Output of a DFT surrogate for possibly hypothetical materials (not simulated directly):

Na$_8$P$_5$Se (I-4, #82) was studied in ML-r2SCAN+rVV10, where its rigidity modulus equals 17.9 GPa.

Within ML-r2SCAN+rVV10, SnMn$_2$ (I4/mcm, #140) is found to have a rigidity modulus of 36.9 GPa.